Estimated by a model fitted to DFT

ML-HSE06 predicts that the Ba_Hf-Na_i pair in monoclinic HfO2 (space group P21/c) has a binding energy (positive if they attract) (between neutral defects) of 4.42 eV.